## YCeRb2Se4 (P2/m)
ML-r²SCAN+rVV10 results
predicted band gap: 0.85 eV

## fcc platinum, gallium dissolved at low concentration
ML-r²SCAN results
heat of solution from its element: -1.84 eV

## non-crystalline germanium-antimony-tellurium (51 at.% Ge, 21 at.% Sb and 28 at.% Te)
ML-r²SCAN+rVV10 results
remark: a learned potential made the glass
formation energy: 0.11 eV/atom

## SrAmO4 (Pbcm)
ML-r²SCANh results
static permittivity: 16.0

## non-crystalline iron-arsenic-sulfur (28 at.% Fe, 27 at.% As and 45 at.% S)
ML-HSE results
remark: a learned potential made the glass
predicted gap without tail states: 2.51 eV

## Nb2W3S14 (C2)
ML-HSE results
predicted band gap: 1.64 eV

## Fe5Te4 (I4/m), Te migration by the interstitial mechanism, path: the easiest
ML-r²SCAN+rVV10 on a learned potential's paths results
migration barrier: 0.36 eV

## VMoH2O4 (P31)
ML-r²SCAN+U results
energy of formation: -1.75 eV per atom

## In0.1875Ga0.8125P/In0.0625Al0.9375As heterojunction, (001) orientation, at the in-plane lattice constant of InP
ML-HSE06 + spin-orbit coupling results
remark: this method failed a lab check
electron barrier from the first layer into the second: 0.18 eV

## Cs5Cd4As2Te2I3 (P-1), temperature: 300
ML-r²SCAN results
mean lattice thermal conductivity with one isotope of each element at 300 K by the Boltzmann equation in r2SCAN: 0.279 W/(m K)

## Fr2KLaCl6 (Fm-3m)
ML-HSE results
predicted band gap: 6.55 eV

## AgBO2 (C2/m)
ML-r²SCAN and r²SCAN+rVV10 results
static permittivity: 6.12

## non-crystalline Si0.598C0.322N0.08:H (13 at.% H, density 2.098 g/cm³)
ML-r²SCAN+rVV10 results
remark: a learned potential made the glass
Young's modulus: 112 GPa

## In2Te2S (Cc)
ML-r²SCAN+rVV10 results
static permittivity: 12.0

## (Zr,P)O_x-inserted amorphous SiO2/HfO2 (inserted cations: 75% Zr, 25% P)
ML-r²SCAN results
remark: a learned potential made the glass; this method failed a lab check; the HfO2 is largely crystalline
threshold shift: -0.179 V

## Rh3Pt3Re2Co27V (Fm-3m)
ML-r²SCAN results
energy of formation: 0.01 eV per atom